Estimates from a network trained on simulations for known or invented materials (not calculations).

[ML-r2SCAN+rVV10] KLi2IBr2 in Cmc21: density-of-states mass of conduction electrons = 0.38 m₀
[ML-r²SCAN] trigonal V2CaSrO7 in P3: density-of-states mass of conduction electrons = 11.6 m₀
[ML-r2SCAN+rVV10] C13H10Br2FPO in P-1: density-of-states mass of conduction electrons = 6.2 m₀
[ML-r2SCAN+rVV10] monoclinic GaCr3As16Se6S17 in P2_1: density-of-states mass of conduction electrons = 2.66 m₀
[ML-r2SCAN+rVV10] C5H6F2O2 in Ibam: density-of-states mass of conduction electrons = 5.8 m₀
[ML-r²SCAN] trigonal Hf2CuNaTe5 in P-3m1: density-of-states mass of conduction electrons = 1.52 m₀
[ML-r2SCAN+rVV10] monoclinic VOI in C2/m: density-of-states mass of conduction electrons = 5.8 m₀
[ML-r²SCAN] orthorhombic TaGaMg2N4 in Pmn2_1: density-of-states mass of conduction electrons = 0.86 m₀
[ML-r2SCAN+U] orthorhombic PuFrSbO6 in Imma: density-of-states mass of conduction electrons = 2.37 m₀
[ML-r2SCAN+rVV10] triclinic B12H20C20SN4O5 in P-1: density-of-states mass of conduction electrons = 5.1 m₀
[ML-r²SCAN] hexagonal CaGe3O4 in P-62c: density-of-states mass of conduction electrons = 1.24 m₀
[ML-r2SCAN+rVV10] monoclinic CaSr5S6 in C2/m: density-of-states mass of conduction electrons = 1.04 m₀